Rough figures, taken from calculations and perturbed at random.

The approximate r²SCAN+rVV10 with HSE06 band edges valence band offset ΔEv (positive if lower in the top layer) for a vertical HfS2/SiH heterostructure of monolayers (remark: this method failed a lab check: barrier for holes) is about 1.1 eV.
The valence band offset ΔEv (positive if lower in the top layer) obtained with approximate r²SCAN+rVV10 with HSE06 band edges for a vertical MoSe2/WS2 heterostructure of monolayers (remark: this method failed a lab check: barrier for holes) is about -0.28 eV.
The approximate r²SCAN+rVV10 with HSE06 band edges value of the valence band offset ΔEv (positive if lower in the top layer) for ZrSeS on WS2 (remark: this method failed a lab check: barrier for holes) is about 0.7 eV.
The predicted valence band offset ΔEv (positive if lower in the top layer) for a vertical PbO/PtSeTe heterostructure of monolayers (remark: this method failed a lab check: barrier for holes), using approximate r²SCAN+rVV10 with HSE06 band edges, is about 0.48 eV.
With exchange and correlation described by approximate r²SCAN+rVV10 with HSE06 band edges, the valence band offset ΔEv (positive if lower in the top layer) for ZrSeS on HfS3 (remark: this method failed a lab check: barrier for holes) is about -0.22 eV.
For a vertical BiTeCl/MoTe2 heterostructure of monolayers (remark: unreliable, as it has next to no gap; this method failed a lab check: barrier for holes), approximate r²SCAN+rVV10 with HSE06 band edges gives the valence band offset ΔEv (positive if lower in the top layer) as about 1.96 eV.
Note on WTe2 on MoSeS (remark: this method failed a lab check: barrier for holes): valence band offset ΔEv (positive if lower in the top layer) with approximate r²SCAN+rVV10 with HSE06 band edges is about -1.42 eV.
What does approximate r²SCAN+rVV10 with HSE06 band edges give for the valence band offset ΔEv (positive if lower in the top layer) of a vertical Cu2WS4/phosphorene heterostructure of monolayers (remark: this method failed a lab check: barrier for holes)? 0.9 eV.
As for a vertical CdBr2/MoTeS heterostructure of monolayers (remark: this method failed a lab check: barrier for holes), the valence band offset ΔEv (positive if lower in the top layer) with approximate r²SCAN+rVV10 with HSE06 band edges comes out at about 1.71 eV.
As for a vertical InSe/SnSe heterostructure of monolayers (remark: this method failed a lab check: barrier for holes), the valence band offset ΔEv (positive if lower in the top layer) with approximate r²SCAN+rVV10 with HSE06 band edges comes out at about 1.20 eV.
In the case of a vertical ZrSe2/PtSeTe heterostructure of monolayers (remark: unreliable, as it has next to no gap; this method failed a lab check: barrier for holes), the valence band offset ΔEv (positive if lower in the top layer) from approximate r²SCAN+rVV10 with HSE06 band edges is 0.73 eV.
Applied to a vertical PdS2/MoTe2 heterostructure of monolayers (remark: this method failed a lab check: barrier for holes), approximate r²SCAN+rVV10 with HSE06 band edges gives the valence band offset ΔEv (positive if lower in the top layer) as about 1.3 eV.
[approximate r²SCAN+rVV10 with HSE06 band edges] The valence band offset ΔEv (positive if lower in the top layer) for a vertical ZrSe3/InSe heterostructure of monolayers (remark: this method failed a lab check: barrier for holes) is about -0.73 eV.
The value we adopt for the approximate r²SCAN+rVV10 with HSE06 band edges valence band offset ΔEv (positive if lower in the top layer) of a vertical PbFI/MoSSe heterostructure of monolayers (remark: this method failed a lab check: barrier for holes) is about 1.47 eV.
What does approximate r²SCAN+rVV10 with HSE06 band edges give for the valence band offset ΔEv (positive if lower in the top layer) of a vertical HfS2/CdPSe3 heterostructure of monolayers (remark: this method failed a lab check: barrier for holes)? 0.42 eV.
Next is a vertical WTe2/WSi2N4 heterostructure of monolayers (remark: this method failed a lab check: barrier for holes), where approximate r²SCAN+rVV10 with HSE06 band edges puts the valence band offset ΔEv (positive if lower in the top layer) at -1.0 eV.
In the approximate r²SCAN+rVV10 with HSE06 band edges description of WSTe on GaSe (remark: this method failed a lab check: barrier for holes), the valence band offset ΔEv (positive if lower in the top layer) is -1.51 eV.
Within the approximate r²SCAN+rVV10 with HSE06 band edges approximation, the valence band offset ΔEv (positive if lower in the top layer) for MgBr2 on MoS2 (remark: this method failed a lab check: barrier for holes) takes the value 1.37 eV.
